crystal & theory & remark & result \\
\hline
AlN/In$_{0.25}$Al$_{0.3125}$Ga$_{0.4375}$N heterojunction on GaN(10$\bar{1}$0) & ML-HSE06 + SOC & this method failed a lab check & conduction band step from AlN to In$_{0.25}$Al$_{0.3125}$Ga$_{0.4375}$N -1.43 eV \\
Si0.8125Ge0.0625Sn0.125/Si0.9375Sn0.0625 on Si(001) & ML-HSE06 + SOC & this method failed a lab check & conduction band step from Si$_{0.8125}$Ge$_{0.0625}$Sn$_{0.125}$ to Si$_{0.9375}$Sn$_{0.0625}$ -0.01 eV \\
In0.1875Al0.8125P0.4375Sb0.5625/GaAs0.0625Sb0.9375 on GaAs(001) & ML-HSE06 + SOC & this method failed a lab check & conduction band step from In$_{0.1875}$Al$_{0.8125}$P$_{0.4375}$Sb$_{0.5625}$ to GaAs$_{0.0625}$Sb$_{0.9375}$ 0.24 eV \\
CdSe/CdMgSe (6.25% Cd) heterojunction on MgSe(110) & ML-HSE06 + SOC & this method failed a lab check & conduction band step from CdSe to Cd$_{0.0625}$Mg$_{0.9375}$Se 1.11 eV \\
In$_{0.125}$Al$_{0.125}$Ga$_{0.75}$As/In$_{0.5}$Al$_{0.5}$As$_{0.875}$P$_{0.125}$ heterojunction on GaP$_{0.25}$Sb$_{0.75}$(110) & ML-HSE06 + SOC & this method failed a lab check & conduction band step from In$_{0.125}$Al$_{0.125}$Ga$_{0.75}$As to In$_{0.5}$Al$_{0.5}$As$_{0.875}$P$_{0.125}$ 0.44 eV \\
InAsP (87.5% P)/Hg$_{0.375}$Zn$_{0.0625}$Mg$_{0.5625}$Se heterojunction on InP(110) & ML-HSE06 + SOC & this method failed a lab check & conduction band step from InAs$_{0.125}$P$_{0.875}$ to Hg$_{0.375}$Zn$_{0.0625}$Mg$_{0.5625}$Se -0.11 eV \\
InAlP (68.75% In)/Hg$_{0.5}$Mg$_{0.5}$S$_{0.875}$Te$_{0.125}$ heterojunction on GaAs(001) & ML-HSE06 + SOC & this method failed a lab check & conduction band step from In$_{0.6875}$Al$_{0.3125}$P to Hg$_{0.5}$Mg$_{0.5}$S$_{0.875}$Te$_{0.125}$ -0.93 eV \\
GaSb/In0.375Al0.625Sb on GaSb(001) & ML-HSE06 + SOC & this method failed a lab check & conduction band step from GaSb to In$_{0.375}$Al$_{0.625}$Sb 0.43 eV \\